# A fitted model's guesses for known or invented materials

Au6Sn5(102) surface in C2/c by ML-BEEF-vdW, on RPBE's structures → BEEF-vdW hydrogen adsorption energy E_ads 0.25 eV
Na6O2Te in P31m by ML-r2SCAN+rVV10 → hole effective mass m_p* 3.5 m_0